1. a-Y2O3-Al2O3-SiO2-Ta2O5 (38.5 mol% Al2O3, 16.5 mol% SiO2 and 4.6 mol% Ta2O5, balance Y2O3): ML-r2SCAN (remark: a learned potential made the glass) formation energy E_f -3.40 eV atom⁻¹
2. a-As37S20Se14Si29: ML-r²SCAN+D3 (remark: a learned potential made the glass) formation energy E_f -0.19 eV atom⁻¹
3. amorphous As24Ge10S66: ML-r²SCAN+D3 (remark: a learned potential made the glass) formation energy E_f -0.12 eV atom⁻¹
4. amorphous As33Ge10Si3Se54: ML-r²SCAN+D3 (remark: a learned potential made the glass) formation energy E_f -0.08 eV atom⁻¹
5. a-Si0.9Sc0.1OxNy (N/(N+O) = 0.21): ML-r2SCAN (remark: a learned potential made the glass) formation energy E_f -2.51 eV atom⁻¹
6. a-Si0.5Y0.38La0.12OxNy (N/(N+O) = 0.25): ML-r2SCAN (remark: a learned potential made the glass) formation energy E_f -2.88 eV atom⁻¹
7. a-Ta2O5-Al2O3-SiO2 (36 mol% Ta2O5 and 24 mol% Al2O3, balance SiO2): ML-r2SCAN (remark: a learned potential made the glass) formation energy E_f -2.98 eV atom⁻¹
8. amorphous Si70Ni21Ti9 oxide: ML-r2SCAN (remark: a learned potential made the glass) formation energy E_f -2.80 eV atom⁻¹
9. a-Al0.8Si0.2O1.6: ML-r2SCAN (remark: a learned potential made the glass) formation energy E_f -3.07 eV atom⁻¹
10. a-SiO2-Sc2O3-Ta2O5 (24.5 mol% Sc2O3 and 7.9 mol% Ta2O5, balance SiO2): ML-r2SCAN (remark: a learned potential made the glass) formation energy E_f -3.17 eV atom⁻¹
11. a-S7Sb18Se68Si7: ML-r²SCAN+D3 (remark: a learned potential made the glass) formation energy E_f -0.13 eV atom⁻¹
12. a-Ga3Ge27Se44Ta26: ML-r²SCAN+D3 (remark: a learned potential made the glass) formation energy E_f -0.72 eV atom⁻¹
13. a-S36Sb18Se35Si11: ML-r²SCAN+D3 (remark: a learned potential made the glass) formation energy E_f -0.26 eV atom⁻¹
14. a-As9Ge5Sb86: ML-r²SCAN+D3 (remark: a learned potential made the glass) formation energy E_f -0.01 eV atom⁻¹
15. a-Ga68Se32: ML-r²SCAN+D3 (remark: a learned potential made the glass) formation energy E_f -0.41 eV atom⁻¹
16. amorphous Si70Al30 oxynitride with 35% N: ML-r2SCAN (remark: a learned potential made the glass) formation energy E_f -2.23 eV atom⁻¹
17. amorphous Mg70Y19Si11 oxide: ML-r2SCAN (remark: a learned potential made the glass) formation energy E_f -3.03 eV atom⁻¹
18. a-Ga17Ge29S54: ML-r²SCAN+D3 (remark: a learned potential made the glass) formation energy E_f -0.37 eV atom⁻¹
19. a-Si0.55Ti0.45OxNy (N/(N+O) = 0.4): ML-r2SCAN (remark: a learned potential made the glass) formation energy E_f -2.13 eV atom⁻¹
20. a-Al2O3-MgO-SiO2-La2O3 (33.3 mol% SiO2, 24.7 mol% Al2O3 and 8.7 mol% La2O3, balance MgO): ML-r2SCAN (remark: a learned potential made the glass) formation energy E_f -3.13 eV atom⁻¹
21. a-S14Sb16Se61Si9: ML-r²SCAN+D3 (remark: a learned potential made the glass) formation energy E_f -0.16 eV atom⁻¹
22. a-Al0.44Si0.41Y0.15OxNy (N/(N+O) = 0.1): ML-r2SCAN (remark: a learned potential made the glass) formation energy E_f -2.93 eV atom⁻¹
23. a-La2O3-SiO2-Sc2O3 (36.4 mol% La2O3 and 15.2 mol% Sc2O3, balance SiO2): ML-r2SCAN (remark: a learned potential made the glass) formation energy E_f -3.47 eV atom⁻¹
24. a-Ge25S42Te33: ML-r²SCAN+D3 (remark: a learned potential made the glass) formation energy E_f -0.13 eV atom⁻¹